Read every value below as a machine-learned estimate of what the stated method would give, not as a calculation or measurement. Some random noise has been added.

System: a defect pair in Cu2O (Pn-3m) with the Ag interstitial next to one Pt atom in an interstitial position (remark: all defects neutral); functional: ML-predicted HSE06; binding energy: 2.0 eV.
As for Na at a site normally held by Y and an interstitial F atom in adjacent positions in the bixbyite Y2O3 lattice, the binding energy (separated minus paired, all defects neutral) with ML-predicted HSE06 comes out at -0.5 eV.
The ML-predicted HSE06 result for the complex binding energy (sum of the two neutral formation energies minus that of the neutral pair) of CdTe containing the Cl_i defect and F occupying one Te site as nearest neighbours is 2.69 eV.
Applied to the 1NN complex of the V_S defect with the Hf_Mo substitutional defect in monolayer MoS2, ML-predicted HSE06 gives the binding energy (drop in energy from two distant neutral defects to one neutral pair) as about 1.5 eV.
The table lists the ML-predicted HSE06 association energy (energy released on pairing, with all species neutral) for the nearest-neighbour pair of a single Fe atom replacing Si and the Pt-on-Zr substitution in zircon, ZrSiO4 as 0.91 eV.
Evaluating the neutral-pair binding energy for one Mn atom in an interstitial position as a nearest neighbour of O substituting for Se in zinc-blende ZnSe with ML-predicted HSE06 gives 0.9 eV.
Checked the ML-predicted HSE06 pair binding energy for the 1NN complex of Br on the O sublattice with a single C interstitial in GeO2 (P42/mnm) (remark: all defects neutral) and got 0.1 eV.
ML-predicted HSE06 | a complex of substitutional B on the W site and C on the S sublattice at nearest-neighbour separation in monolayer WS2 | neutral-pair binding energy (positive when the pair is more stable than its separate neutral parts) | 1.7 eV
If ML-predicted HSE06 is used for the nearest-neighbour pair of the N-on-O substitution and Se substituting for O in bixbyite In2O3, the resulting association energy (energy released on pairing, with all species neutral) is 1.4 eV.
Result for cubic BN with Zn at an interstitial site sitting right next to one Be atom in place of a host B atom, ML-predicted HSE06 level, neutral-pair binding energy: 7.0 eV.
